Machine-learning estimates, not calculations

Task: estimate the ML-estimated r²SCAN+rVV10 result for NdCd(100) (Pm-3m)/bismuth triiodide (0001) (R-3) (remark: this method failed a lab check: work of separation).
Answer: work of separation 1.41 J m-2

Q: What does ML-estimated r²SCAN+rVV10 give for ruthenium diboride (110) (Pmmn)/copper scandium oxide (11-22) (P6_3/mmc) (remark: this method failed a lab check: work of separation)?
A: The work of separation is 2.34 J m-2.

Task: estimate the ML-estimated r²SCAN+rVV10 result for I-42m Cu2ZnGeSe4(001) on Fm-3m NaH(100).
Answer: work of separation 0.79 J m-2

Task: estimate the ML-estimated r²SCAN+rVV10 result for P63mc MgTe(11-20) on Cmc21 Rb2S3(010).
Answer: work of separation 0.46 J m-2